Rough figures, taken from calculations and perturbed at random.

With the approximate r²SCAN with HSE06 band edges functional, the Schottky barrier height for holes for ScH2 on GaAs(110) (remark: this method failed its lab check) works out to 0.5 eV.
[approximate r²SCAN with HSE06 band edges] The Schottky barrier height for holes for a film of dinickel germanide on AlGaSb2(001) (remark: this method failed a lab check: a barrier's change between two contacts on one III–V crystal; this method failed a lab check: a barrier's change between two nitrides or other such compounds on Si or Ge) is about 0.4 eV.
Method: approximate r²SCAN+rVV10 with HSE06 band edges; property: Schottky barrier height for holes; structure: 1L molybdenum diselenide contacted by AuIn2(111) (remark: this method failed a lab check: a barrier's change between two contacts, against spectra); value: about 1.5 eV.
Next is crystalline Pt3Al on amorphous Al2O3 (remark: a learned potential made the glass; doubtful), where approximate r²SCAN with HSE06 band edges puts the Schottky barrier height for holes at 3.3 eV.
The table lists the approximate r²SCAN with HSE06 band edges Schottky barrier height for holes for a film of nickel monoboride on 6H-SiC(000-1) (remark: this method failed its lab check) as about 2.16 eV.
At the approximate r²SCAN+rVV10 with HSE06 band edges level, the Schottky barrier height for holes for P6422 TaSi2(10-10) on P-1 Te3SeO8(001) (remark: this method failed a lab check: a barrier's change between two metals on one substrate) is 1.51 eV.
